| crystal | method | remark | formation energy [eV/atom] |
|---|---|---|---|
| a-Ti-Sn-Si-O (cation ratio Ti:Sn:Si = 60:24:16) | ML-r2SCAN+rVV10 | a learned potential made the glass | -2.88 |
| a-Bi-Ge-S (29 at.% Ge and 12 at.% S, balance Bi) | ML-r2SCAN+rVV10 | a learned potential made the glass | 0.04 |
| a-C-Ti-Ni (12 at.% Ti and 4 at.% Ni, balance C) | ML-r2SCAN meta-GGA | a learned potential made the glass | 0.20 |
| amorphous Hf66Ta24Lu10 oxide | ML-r2SCAN+rVV10 | a learned potential made the glass | -3.57 |